A fitted model's guesses for real and hypothetical materials (not first-principles results).

We ran ML-DFT-r2SCAN on a Cl₃Fe₂Ge₆Mn₁₇(100) slab (No. 111) and found that its specific surface energy is 0.9 J m⁻².

When a Mg₃RhY₆Zr₆(001) slab (No. 81) is calculated with ML-DFT-r2SCAN, the specific surface energy is 1.0 J m⁻².

We ran ML-DFT-r2SCAN on a Co₇In₅(103) slab (No. 123) and found that its specific surface energy is 1.1 J m⁻².

When the (120) surface of Y4Co (I4/m) is calculated with ML-DFT-r2SCAN, the specific surface energy is 1.0 J m⁻².

We ran ML-DFT-PBEsol on the (010) surface of Ho2Te5 (Cmcm) and found that its specific surface energy is 0.1 J m⁻².

We ran ML-DFT-r2SCAN on the (111) surface of Cs3Mg2AuGa4Al2O12 (Cmcm) and found that its specific surface energy is 0.9 J m⁻².

We ran ML-DFT-r2SCAN on an O₄TaTl(010) slab (No. 13) and found that its specific surface energy is 0.8 J m⁻².

When an Au₃In₂RbSn₈(112̄0) slab (No. 194) is calculated with ML-DFT-r2SCAN, the specific surface energy is 0.5 J m⁻².

When a SeTe₂(001) slab (No. 129) is calculated with ML-vdW-DF-cx, the specific surface energy is 0.2 J m⁻².

When a Fe₄Sn₄Zr₃(001) slab (No. 62) is calculated with ML-DFT-r2SCAN, the specific surface energy is 1.3 J m⁻².

We ran ML-r2SCAN+rVV10 on a N₃SbZn₂(110) slab (No. 36) and found that its specific surface energy is 1.6 J m⁻².

We ran ML-DFT-r2SCAN on a C₉Fe₆LuMo₆Si(101̄0) slab (No. 156) and found that its specific surface energy is 2.3 J m⁻².